Learned estimates of DFT results for materials that may not exist

With ML-DFT-r2SCAN, we obtain for a neutral O vacancy in K2RuO4 in Pnma (O-rich) an E_f of 2.02 eV.
With ML-DFT-r2SCAN, we obtain for a neutral Pd vacancy in ThFe2Ge2PdRu2Au2 in I4/mmm (Pd-rich) an E_f of 1.28 eV.
With ML-r2SCAN+rVV10, we obtain for the neutral oxygen vacancy in C₁₆H₁₂K₂O₆ in P2₁/c (under oxygen-rich conditions) an E_f of 3.99 eV.
Calculations on the neutral molybdenum vacancy in Al₂MoO₆ in Pca2₁ (under molybdenum-rich conditions) with ML-DFT-r2SCAN yield an E_f of 13.95 eV.
Calculations on a neutral V vacancy in V2CrPd6 in Fmmm (V-rich) with ML-DFT-r2SCAN yield an E_f of 2.10 eV.
Calculations on a neutral Al vacancy in Zn2VAl in Fm-3m (Al-rich) with ML-DFT-r2SCAN yield an E_f of 1.73 eV.
Calculations on the neutral zinc vacancy in Zn₃Sb₂O₈ in Cmce (under zinc-rich conditions) with ML-DFT-r2SCAN yield an E_f of 6.22 eV.
Calculations on the neutral tellurium vacancy in Al₂TeSe in P6̄m2 (under tellurium-rich conditions) with ML-r2SCAN+rVV10 yield an E_f of 2.97 eV.
With ML-HSE06+D3, we obtain for the neutral sulfur vacancy in In₃SbS₄ in Pmn2₁ (under sulfur-rich conditions) an E_f of 1.62 eV.
Calculations on the neutral bismuth vacancy in Pd₅CuBi₂ in Pmma (under bismuth-rich conditions) with ML-DFT-r2SCAN yield an E_f of 1.19 eV.
With ML-DFT-r2SCAN, we obtain for a neutral O vacancy in La2CaO4 in C2/m (O-rich) an E_f of 6.46 eV.
Calculations on a neutral N vacancy in LaFN in P4/mmm (N-rich) with ML-DFT-r2SCAN yield an E_f of 0.49 eV.